Within ML-r2SCAN, CaAg/AlAs (001) is found to have an interface energy of -0.7 J/m².
Re on diamond(001) was studied in ML-r2SCAN, where its interface energy equals 4.2 J/m².
Within ML-r2SCAN, ErZn12 on α-Ga2O3(0001) is found to have an interface energy of -1.3 J/m².
NiSi/c-BN (110) was studied in ML-r2SCAN, where its interface energy equals 3.9 J/m².